However they are worded, all statements below give machine-learned estimates of the named method's results, not calculations or measurements. Some random noise has been added.

The ML-hybrid DFT (HSE06) data give the pairing energy (positive means attraction) for neutral defects for Nb on Ti's site next to interstitial Cu in rutile TiO2 (P42/mnm) as -0.4 eV.
For the interfacial dopant segregation energy of an extra Al atom between lattice sites located at the Ge (100)/ScRu boundary (remark: an idealized interface), ML-DFT (r2SCAN) yields -2.61 eV.
Within ML-hybrid DFT (HSE06), the binding energy (positive if they attract) (between neutral defects) for C on O's site next to Mg on Ce's site in ceria (CeO2) (Fm-3m) comes to 3.1 eV.
ML-DFT (r2SCAN) predicts the interface segregation energy for interstitial Fe placed at the NiGa-on-Si (111) interface (remark: an idealized interface) to be -1.8 eV.
Q: What is the ML-hybrid DFT (HSE06) binding energy (positive if they attract) (between neutral defects) for P on O's site next to interstitial B in cubic Y2O3 (Ia-3)? A: about 4.99 eV.
ML-DFT (r2SCAN) relaxed separation energy per unit area for RuAl (110) on rutile-structured IrO<sub>2</sub> (110) with a sheet density of 5.0e14 O atoms per cm² between them (remark: not checked against measurements): 2.1 J/m^2.
For Cu at an interstitial site sitting between the TaC (rock salt) film and the Ge (110) surface (remark: an idealized interface), the energy of segregation (dopant at the optimal interface site minus dopant in the semiconductor) expected from ML-DFT (r2SCAN) is about -1.91 eV.
With ML-DFT (r2SCAN), the segregation energy for an interstitial Pd atom at an interface site in the IrSi (MnP type)/SiGe (110) stack (remark: an idealized interface) is about -1.4 eV.
At the ML-DFT (r2SCAN) level, the relaxed separation work (lower of the values for leaving the impurity on the film or on the substrate) for the W (110)/matlockite-structured LaOBr (001) interface after the addition of 10.5 atoms of P per square nanometre (remark: not checked against measurements) is 0.03 J/m^2.
We report the ML-hybrid DFT (HSE06) E_bind (neutral pair from neutral constituents, energy released on pairing) for the nickel-cobalt pair (Ni_{Si}–Coᵢ) in zinc-blende Si₀.₅Ge₀.₅ (long-range-ordered alloy) as about 1.56 eV.
In the case of Ge on the Si sublattice at the plane of contact between a-Tb<sub>2</sub>O<sub>3</sub> and Si (100) (remark: an idealized interface; a learned potential made the glass), the interfacial segregation energy (energy at the preferred interface site, taking the semiconductor interior as zero) from ML-DFT (r2SCAN) is -0.2 eV.
At the ML-DFT (r2SCAN) level, the interfacial segregation energy (energy at the preferred interface site, taking the semiconductor interior as zero) for an extra B atom between lattice sites placed at the TaRh<sub>3</sub>-on-Si (100) interface (remark: an idealized interface) is -3.34 eV.
